Within ML-r2SCAN+rVV10, Ta4Hf4Li4GeC6S4 [Pmmn] is found to have a bulk modulus of 132 GPa.
Within ML-r2SCAN+rVV10, Mg(0001) on B-ended HfB2(0001) (aluminium diboride structure) (remark: this method failed a lab check) is found to have a work of separation W_sep of 3.74 J/m².
Within ML-r2SCAN+rVV10, the (100) surface plane of SbCl3F6 [Cmce] is found to have a VBM depth below vacuum of 8.36 eV.
Within ML-r2SCAN+U, Ni(BrO3)2 [Pa-3] (remark: without LO-TO splitting) is found to have a highest-frequency Γ mode without LO–TO splitting of 866 1/cm.